Learned estimates of DFT results for materials that may not exist (not first-principles results):

Crystal, Symmetry, System, Method, Specific surface energy [J/m^2]
CaMg2BeZn3Se7, Cc, (010) surface, ML-r²SCAN, 0.43